Q: What does ML-r2SCAN give for a solid solution of oxygen in tungsten at a temperature of 600 K?
A: The free energy of segregation to grain boundaries is -3.16 eV.